| Crystal | Space group | Case | Functional | Remark | Result |
|---|---|---|---|---|---|
| Cr2MoO3F4 | Cc | - | ML-r²SCAN | - | high-frequency dielectric constant 4.54 |
| MoN/InGaAs₂ (110) | - | - | ML-r²SCAN | - | interface energy per unit area -2.01 J m-2 |
| rhombohedral NaTmS₂ (101̄4) on monoclinic CaGa₄O₇ (110) | - | - | ML-r²SCAN+rVV10 | this method failed a lab check | separation work 1.40 J m-2 |
| LiLaBi₂ | P4/nmm, No. 129 | - | ML-r²SCAN | - | bulk modulus B0 44.5 GPa |
| Mg₂GaNbO₆ | R3, No. 146 | - | ML-r²SCAN | - | ε(0) 18.9 |
| FrTa(AsO₄)₂ | C2/m, No. 12 | - | ML-DD-r²SCANH with spin-orbit coupling | - | predicted bandgap energy 6.75 eV |
| Si0.75Ge0.25/Si0.90625Sn0.09375 on Si(001) | - | - | ML-HSE06 + SOC | this method failed a lab check | conduction band discontinuity ΔEc (positive if higher in Si₀.₉₀₆₂₅Sn₀.₀₉₃₇₅) -0.11 eV |
| SnSe₂ | P3̄m1, No. 164 | Pr_Sn | ML-r²SCAN+rVV10 with HSE06 band edges | further charges may be stable; 4f levels left out | (+/0) donor level above the valence band 0.25 eV |
| ZnGa₂O₄ | Fd3̄m, No. 227 | N_O | ML-r²SCAN with HSE06 band edges | further charges may be stable | (+/0) donor level above the valence band 1.31 eV |
| YAl₅Cr₂As₂Se₆ | I4̄3m, No. 217 | - | ML-r²SCAN+rVV10 | - | bulk modulus B0 61 GPa |
| C₁₀H₂₀V₂ | P2₁, No. 4 | - | ML-r²SCAN+rVV10 | - | hole eff. mass 20.8 m₀ |
| rhombohedral KSmS₂ (101̄4)/orthorhombic RuSb₂ (010) stack | - | - | ML-r²SCAN+rVV10 with HSE06 band edges | 4f levels left out | valence band discontinuity ΔEv (positive if higher in KSmS₂) -1.03 eV |
| amorphous O52Mo48 oxide | - | - | ML-r²SCAN+rVV10 | a learned potential made the glass | energy of formation -2.11 eV atom⁻¹ |
| amorphous Ge28Te53Se19 | - | - | ML-r²SCAN+rVV10 | a learned potential made the glass | density 5.10 g/cm3 |
| ordered Hf₀.₅Zr₀.₅Ge | Pmc2₁, No. 26 | - | ML-r²SCAN | - | bulk modulus B0 136 GPa |
| amorphous Zn77C23 oxide | - | - | ML-r²SCAN+rVV10 | a learned potential made the glass | modulus of elasticity 79 GPa |
| RuC₂ | Fddd, No. 70 | single C ↔ Ru site swap, charge: 0 | ML-r²SCAN | - | formation energy of a close antisite pair 6.86 eV |
| orthorhombic Rb₂Se₃ (010) covered by fcc Au (100) | - | - | ML-r²SCAN+rVV10 with HSE06 band edges | this method failed a lab check | barrier height ΦBn 0.36 eV |
| largely disordered AlZr/a-HfSiO₄ | - | - | ML-r²SCAN | a learned potential made the glass | rigid work of separation 2.25 J m-2 |
| CuIr₂S₄ | Fd3̄m, No. 227 | - | ML-r²SCAN+rVV10, from the Fermi surface | - | direction-averaged plasma frequency 2.10 eV |
| NiAl₂O₄ spinel | - | - | ML-r²SCANh | without LO-TO splitting | highest Γ-point phonon frequency 788 cm⁻¹ |
| CaLa₂HfSe₆ | C2/m, No. 12 | - | ML-r²SCAN+rVV10 | - | modulus of rigidity (G) 22.9 GPa |
| RbPSe₂S | Immm, No. 71 | Rb_S | ML-DD-RSH-CAM | further charges may be stable | (+/0) donor level above the valence band 1.51 eV |
| Sc₆Ru₅Al₇ | P6₃/mcm, No. 193 | - | ML-r²SCAN | - | ρ(300 K) 115 μΩ cm |